Calculated results with some random noise added

crystal; symmetry; case; theory; remark; result
α-Al2O3; -; Ca_Al-Ge_Al pair; approximate HSE06; -; fixed-charge binding energy (q = +2) 0.19 eV
wurtzite AlN; -; complex of the Li_Al substitutional defect and one H atom in an interstitial position at nearest-neighbour separation; approximate HSE06; -; ε(+1/0) referenced to the valence band edge 0.57 eV
ZnS; -; Ar atom at an interstitial site [0], zinc-blende; approximate HSE06; The lowest form's or the saddle's largest moves, in the smaller cell and then in HSE06, add up to over 0.8 Å, so HSE06's value is less sure; activation energy for migration (in all three dimensions) 0.05 eV
HfZrO4; Pc; Al on Hf's site next to interstitial H, an ordered alloy; approximate HSE06; -; binding energy for Al_Hf(-1) + H_i(-1) → Al_Hf–H_i(-2) 0.17 eV
wurtzite GaN; P63mc; extra, interstitial H atom beside Sc in place of one Ga atom; approximate HSE06; -; ε(+1/-1) above the valence band maximum 2.84 eV
HfSiO4; -; S on the O site paired with a O vacancy [0], zircon-type; approximate r2SCAN; At the highest saddle the closed shell isn't the lowest electronic state; kinetic barrier to long-range diffusion (in all three dimensions) 3.92 eV
hexagonal La2O3; -; substitutional N on the O sublattice paired with Si in place of one La atom; approximate HSE06; -; transition level below conduction band (0/-2) 0.51 eV
zinc-blende GaAs; F-43m; B_Ga-H_i pair; approximate HSE06; -; transition level above valence band (0/-1) 0.45 eV
anatase TiO2; I41/amd; first-neighbour pair formed by Mg on the Ti sublattice and an extra H atom between lattice sites; approximate HSE06; "the host may rearrange around Mg_Ti–H_i(+2); the host may rearrange around Mg_Ti(+1)"; binding energy associated with Mg_Ti(+1) + H_i(+1) → Mg_Ti–H_i(+2) -0.12 eV
SrTiO3; -; C on O moving with a neighbouring V_O in the 0 charge state, tetragonal; approximate HSE06; -; energy barrier for diffusion (excluding formation) (in all three dimensions) 2.24 eV
polar orthorhombic HfO2; Pca21; substitutional Mg on the Hf site adjacent to the Ti-on-Hf substitution; approximate HSE06; -; energy gain upon Mg_Hf(-2) + Ti_Hf(0) → Mg_Hf–Ti_Hf(-2) 0.48 eV
monoclinic ZrO2; -; Au on interstitial sites carrying total charge +3; approximate HSE06; -; diffusion barrier (within the (1 0 0) plane) 3.63 eV
cubic In2O3; -; interstitial oxygen beside hafnium at an indium site; approximate HSE06; -; complex binding energy for total charge +2 -0.19 eV
diamond cubic Si; Fd-3m; nearest-neighbor pair of Se on the Si site and a Sb_Si substitution; approximate HSE06; -; binding energy (Fermi level at the conduction band's bottom) 0.61 eV
cubic diamond (C); -; silicon on the carbon site beside substitutional silicon on the carbon sublattice; approximate HSE06; -; binding energy, neutral complex from neutral partners -3 eV
4H-SiC; -; first-neighbour pair formed by the C vacancy and H at an interstitial site; approximate HSE06; -; charge-conserving binding energy for v_C(+2) + H_i(+1) → v_C–H_i(+3) 0.93 eV